Neural-network predictions for possibly hypothetical materials (not first-principles results).

ML-r2SCAN with HSE06 band edges run on Zn₂SnO₄ in Cmmm, No. 65, O interstitial (Oᵢ), growth conditions giving the lowest defect formation energy (remark: further charges may be stable) finished: formation energy with Fermi level in mid gap = 2.8 eV
an ML model of the study of a defect (r2SCAN, against HSE06's band edges) run on TiSiO₄ in P3₁21, No. 152, interstitial F (Fᵢ) (remark: further charges may be stable) finished: defect's formation energy in mid-gap, under the growth that favours it = 1.5 eV
ML-r2SCAN+rVV10 with HSE06 band edges run on AlPS3O in P-62m, Se on S's site, in the growth that favours it most (remark: further charges may be stable) finished: formation energy with Fermi level in mid gap = 0.2 eV
ML-r2SCAN with HSE06 band edges run on Mg₂ZnN₂ in I4/mmm, No. 139, Mn incorporated on the Zn sublattice (Mn(Zn)), growth conditions giving the lowest defect formation energy (remark: further charges may be stable) finished: formation energy with Fermi level in mid gap = 0.7 eV
an ML model of the study of a defect (r2SCAN+rVV10, against HSE06's band edges) run on CdAsAlSe in R3m, No. 160, C incorporated on the As sublattice (C(As)) (remark: further charges may be stable) finished: defect's formation energy in mid-gap, under the growth that favours it = 2.0 eV
ML-r2SCAN with HSE06 band edges run on Y3Cu3Sb4 in I-43d, O on Sb's site, in the growth that favours it most (remark: further charges may be stable) finished: formation energy with Fermi level in mid gap = 4.0 eV
ML-r2SCAN with HSE06 band edges run on MgS in F-43m, Nd on Mg's site, in the growth that favours it most (remark: further charges may be stable) finished: formation energy with Fermi level in mid gap = 0.5 eV
ML-r2SCAN+rVV10 with HSE06 band edges run on SrSe in Fm-3m, No. 225, O incorporated on the Se sublattice (O(Se)), growth conditions giving the lowest defect formation energy (remark: further charges may be stable) finished: formation energy with Fermi level in mid gap = 1.3 eV
an ML model of the study of a defect (r2SCAN, against HSE06's band edges) run on Sr4SnSe2S3 in R-3m, interstitial H (remark: further charges may be stable) finished: defect's formation energy in mid-gap, under the growth that favours it = 1.6 eV
ML-r2SCAN+rVV10 with HSE06 band edges run on Sc₂TeSe₂ in Immm, No. 71, Sc antisite on the Te site (Sc(Te)), growth conditions giving the lowest defect formation energy (remark: further charges may be stable) finished: formation energy with Fermi level in mid gap = 2.0 eV
ML-r2SCAN with HSE06 band edges run on RhPSe in P213, Bi on Se's site, in the growth that favours it most (remark: further charges may be stable) finished: formation energy with Fermi level in mid gap = 1.9 eV
an ML model of the study of a defect (r2SCAN, against HSE06's band edges) run on Ba₂Sc₂O₅ in Ima2, No. 46, F incorporated on the O sublattice (F(O)) (remark: further charges may be stable) finished: defect's formation energy in mid-gap, under the growth that favours it = -1.0 eV
ML-r2SCAN with HSE06 band edges run on walstromite (BaCa₂Si₃O₉), interstitial Na (Naᵢ), growth conditions giving the lowest defect formation energy (remark: further charges may be stable) finished: formation energy with Fermi level in mid gap = 0.3 eV
ML-r2SCAN with HSE06 band edges run on BaLa₂O₄ in Fd-3m, No. 227, Er incorporated on the La sublattice (Er(La)), growth conditions giving the lowest defect formation energy (remark: further charges may be stable) finished: formation energy with Fermi level in mid gap = 0.4 eV
ML-r2SCAN+rVV10 with HSE06 band edges run on Ba2MgBiSb in Cmc21, Tm on Ba's site, in the growth that favours it most (remark: further charges may be stable) finished: formation energy with Fermi level in mid gap = 0.8 eV
an ML model of the study of a defect (r2SCAN+rVV10, against HSE06's band edges) run on Te₇O₆F₃₀ in R-3, No. 148, N incorporated on the Te sublattice (N(Te)) (remark: further charges may be stable) finished: defect's formation energy in mid-gap, under the growth that favours it = 6.1 eV
an ML model of the study of a defect (r2SCAN, against HSE06's band edges, with one trapped carrier's self-interaction removed) run on ZnH₂C₄O₄ in C2/c, No. 15, Ni incorporated on the C sublattice (Ni(C)) (remark: further charges may be stable) finished: defect's formation energy in mid-gap, under the growth that favours it = 2.5 eV
ML-r2SCAN with HSE06 band edges run on NaPbB₅O₉ in P2₁/c, No. 14, Sm incorporated on the Na sublattice (Sm(Na)), growth conditions giving the lowest defect formation energy (remark: further charges may be stable) finished: formation energy with Fermi level in mid gap = 1.3 eV
ML-r2SCAN+rVV10 with HSE06 band edges run on YCuTe₂ in P3m1, No. 156, Mg incorporated on the Cu sublattice (Mg(Cu)), growth conditions giving the lowest defect formation energy (remark: further charges may be stable) finished: formation energy with Fermi level in mid gap = 1.1 eV
ML-r2SCAN+rVV10 with HSE06 band edges run on Cs₈ErInTe₆ in Fmm2, No. 42, Te vacancy (V(Te)), growth conditions giving the lowest defect formation energy (remark: further charges may be stable) finished: formation energy with Fermi level in mid gap = 1.7 eV
an ML model of the study of a defect (r2SCAN, against HSE06's band edges) run on Sc₂Si₂O₇ in Fd-3m, No. 227, interstitial F (Fᵢ) (remark: further charges may be stable) finished: defect's formation energy in mid-gap, under the growth that favours it = 3.8 eV
ML-r2SCAN with HSE06 band edges run on Ra₅Ta₄O₁₅ in P-3m1, No. 164, Ra interstitial (Raᵢ), growth conditions giving the lowest defect formation energy (remark: further charges may be stable) finished: formation energy with Fermi level in mid gap = 3.2 eV
an ML model of the study of a defect (r2SCAN, against HSE06's band edges) run on SiO₂ in P3₂21, No. 154, interstitial Cu (Cuᵢ) (remark: further charges may be stable) finished: defect's formation energy in mid-gap, under the growth that favours it = 2.3 eV
ML-r2SCAN with HSE06 band edges run on SrLaAlTiO₆ in P4mm, No. 99, Ti antisite on the Sr site (Ti(Sr)), growth conditions giving the lowest defect formation energy (remark: further charges may be stable) finished: formation energy with Fermi level in mid gap = -0.6 eV